Formula & Space group & Theory & Remark & Result \\
\hline
RbNa2TaO4 & I-42m & ML-DFT-r2SCAN & - & effective hole mass 7.0 mₑ \\
InₓGa₁₋ₓAs (x = 0.625)/Al₀.₆₂₅Ga₀.₃₇₅As₀.₆₂₅Sb₀.₃₇₅ interface grown on InAs₀.₄₃₇₅P₀.₅₆₂₅(001) & - & ML-HSE06 + SOC & this method failed a lab check & Ev(In₀.₆₂₅Ga₀.₃₇₅As) - Ev(Al₀.₆₂₅Ga₀.₃₇₅As₀.₆₂₅Sb₀.₃₇₅) -0.09 eV \\